Properties predicted by machine learning for real and hypothetical materials (not first-principles results):

Compound, Symmetry, Theory, Interband ε2 at 0.75 eV
Ir9Ni3Al4Mg16Sr8, Pm, ML-r2SCAN, 42.0
Pd9Sn3Cu6FeY, P-42m, ML-r2SCAN, 56
TaNbPtAl, Pmmm, ML-r2SCAN, 56
zirconium vanadium indium antimonide Zr2VInSb, P4/mmm, ML-r2SCAN, 32.0